Machine-learning estimates, not calculations

baddeleyite-type HfO₂, (Al_Hf + As_O) complex by ML-estimated DFT-HSE06 -> E_b for Fermi level at the host's own trapped hole's level (> 0 is attractive) 2.73 eV
4H-SiC (space group P6₃mc), (Au_Si + Hᵢ) complex by ML-predicted DFT-HSE06 (remark: shallow levels aren't counted) -> double acceptor level (−1/−2) above E_v 2.34 eV
diamond cubic Si, (Zn_Si + Nᵢ) complex by ML-estimated DFT-HSE06 (remark: shallow levels aren't counted) -> donor level (+1/0) above E_v 0.28 eV
alpha-Al2O3 (space group R-3c), C on O's site next to Sn on Al's site by surrogate DFT-HSE06 -> E_b for (C_O–Sn_Al) (q = +7) from C_O (q = +6) + Sn_Al (q = +1) (> 0 is attractive) -3.04 eV
alpha-GaN, (S_N + Fᵢ) complex by ML-estimated DFT-HSE06 -> E_b for (S_N–Fᵢ) (q = 0) from S_N (q = +1) + Fᵢ (q = -1) (> 0 is attractive) 0.67 eV
tetragonal ZrO₂ (space group P4₂/nmc), interstitial Cr diffusion, doubly positive by ML-DFT-r2SCAN -> migration barrier 2.29 eV
BN (space group F4̄3m), (Be_B + Mn_B) complex by ML-DFT-HSE06 (remark: shallow levels aren't counted) -> donor level (+1/0) above E_v 1.4 eV
wurtzite AlN, (K_Al + Li_Al) complex by estimated DFT-HSE06 -> E_b for Fermi energy at mid-gap (> 0 is attractive) -0.94 eV
ZrHfO₄ (space group Pc), (La_Zr + Te_O) complex, chemically ordered alloy by ML-predicted DFT-HSE06 -> E_b for Fermi energy at the conduction band edge (> 0 is attractive) 0.36 eV
low quartz (SiO₂), Si-site Hf complexed with the vanadium interstitial by ML-predicted DFT-HSE06 -> E_b for (Hf_Si–vanadiumᵢ) (q = -1) from Hf_Si (q = 0) + vanadiumᵢ (q = -1) (> 0 is attractive) 1.02 eV
monoclinic Ga₂O₃, (V_O + Liᵢ) complex by estimated DFT-HSE06 (remark: shallow levels aren't counted) -> transition level (+3/+1) above E_v 2.39 eV